Q: What does ML-r²SCAN give for Sr2ScAlTe5 in Cmc21 (absolute temperature 300 K)?
A: The lattice contribution to the thermal diffusivity is 1.03 mm²/s.

Q: What does ML-r²SCAN give for Sr3As6O6N8 in P-3 (absolute temperature 300 K)?
A: The lattice contribution to the thermal diffusivity is 0.71 mm²/s.

Task: estimate the ML-r²SCAN+rVV10 result for Ba4SiP4 in P-43n (at 300 K).
Answer: lattice contribution to the thermal diffusivity 1.67 mm²/s

Q: What does ML-r²SCAN+rVV10 give for Na3Ca3GaP4 in P63mc (absolute temperature 300 K)?
A: The lattice contribution to the thermal diffusivity is 1.04 mm²/s.

Task: estimate the ML-r²SCAN result for Y2ZrS5 in P42/mnm (at 300 K).
Answer: lattice contribution to the thermal diffusivity 1.82 mm²/s

Task: estimate the ML-r²SCAN+rVV10 result for Ruddlesden-Popper Ba4Zr3S10 in I4/mmm (absolute temperature 300 K).
Answer: lattice contribution to the thermal diffusivity 1.03 mm²/s

Q: What does ML-r²SCAN give for Ba2Sr2AlF12 in P-1 (at 300 K)?
A: The lattice contribution to the thermal diffusivity is 0.51 mm²/s.

Task: estimate the ML-r²SCAN result for Li2PdP2O7 in Imma (absolute temperature 300 K).
Answer: lattice contribution to the thermal diffusivity 2.33 mm²/s

Task: estimate the ML-r²SCAN+U result for AlY3O8 in P1 (at 300 K).
Answer: lattice contribution to the thermal diffusivity 2.98 mm²/s

Task: estimate the ML-r²SCAN+rVV10 result for BSbS3 in P-31m (at 300 K).
Answer: lattice contribution to the thermal diffusivity 1.03 mm²/s

Q: What does ML-r²SCAN give for BaCu2GeTe4 in P3121 (absolute temperature 300 K)?
A: The lattice contribution to the thermal diffusivity is 0.97 mm²/s.

Task: estimate the ML-r²SCAN+U result for MnHfGeO6 in P-31c (absolute temperature 300 K).
Answer: lattice contribution to the thermal diffusivity 3.71 mm²/s

Task: estimate the ML-r²SCAN+U result for YErMn2O6 in C2221 (absolute temperature 300 K).
Answer: lattice contribution to the thermal diffusivity 1.35 mm²/s

Q: What does ML-r²SCAN give for Sr2Lu2O5 in Ima2 (absolute temperature 300 K)?
A: The lattice contribution to the thermal diffusivity is 1.27 mm²/s.

Task: estimate the ML-r²SCAN result for zinc bichromate (ZnCr2O7) in P21 (absolute temperature 300 K).
Answer: lattice contribution to the thermal diffusivity 0.42 mm²/s

Q: What does ML-r²SCAN give for Sr2NbP3 in P-1 (absolute temperature 300 K)?
A: The lattice contribution to the thermal diffusivity is 1.85 mm²/s.

Q: What does ML-r²SCAN give for CuIn5Se8 in C2 (absolute temperature 300 K)?
A: The lattice contribution to the thermal diffusivity is 2.23 mm²/s.

Q: What does ML-r²SCAN give for Tb3SbO7 in Amm2 (absolute temperature 300 K)?
A: The lattice contribution to the thermal diffusivity is 0.82 mm²/s.

Q: What does ML-r²SCAN+rVV10 give for CsDyS2 in R-3m (absolute temperature 300 K)?
A: The lattice contribution to the thermal diffusivity is 2.98 mm²/s.

Task: estimate the ML-r²SCAN+U result for GdYCr4Ag2O16 in I-4m2 (absolute temperature 300 K).
Answer: lattice contribution to the thermal diffusivity 0.63 mm²/s

Task: estimate the ML-r²SCAN result for SrPdSc2O6 in P21/c (absolute temperature 300 K).
Answer: lattice contribution to the thermal diffusivity 1.27 mm²/s

Q: What does ML-r²SCAN give for potassium trivanadate (KV3O8) in P21/m (absolute temperature 300 K)?
A: The lattice contribution to the thermal diffusivity is 0.81 mm²/s.

Q: What does ML-r²SCAN+U give for VAs2O7 in Fdd2 (absolute temperature 300 K)?
A: The lattice contribution to the thermal diffusivity is 0.93 mm²/s.

Q: What does ML-r²SCAN+rVV10 give for Rb2K2ZnP2 in R-3m (absolute temperature 300 K)?
A: The lattice contribution to the thermal diffusivity is 1.14 mm²/s.

Q: What does ML-r²SCAN give for CsTa(AsO4)2 in C2/m (absolute temperature 300 K)?
A: The lattice contribution to the thermal diffusivity is 0.73 mm²/s.

Task: estimate the ML-r²SCAN result for RaAu2(SO4)4 in C2/m (absolute temperature 300 K).
Answer: lattice contribution to the thermal diffusivity 0.87 mm²/s

Task: estimate the ML-r²SCAN result for NaScS2 in R-3m (absolute temperature 300 K).
Answer: lattice contribution to the thermal diffusivity 3.34 mm²/s

Task: estimate the ML-r²SCAN+U result for BeCrO(PO4) in C2/c (at 300 K).
Answer: lattice contribution to the thermal diffusivity 6.2 mm²/s

Q: What does ML-r²SCAN+U give for K2Sr3V2O8(OH)2 in C2/m (absolute temperature 300 K)?
A: The lattice contribution to the thermal diffusivity is 0.70 mm²/s.

Task: estimate the ML-r²SCAN+U result for EuFeTeO6 in P-31c (absolute temperature 300 K).
Answer: lattice contribution to the thermal diffusivity 2.58 mm²/s

Q: What does ML-r²SCAN+U give for CoHf2O2(VO4)2 in P21/c (at 300 K)?
A: The lattice contribution to the thermal diffusivity is 1.33 mm²/s.

Q: What does ML-r²SCAN+U give for GaAlCr2O6 in R3 (absolute temperature 300 K)?
A: The lattice contribution to the thermal diffusivity is 6.6 mm²/s.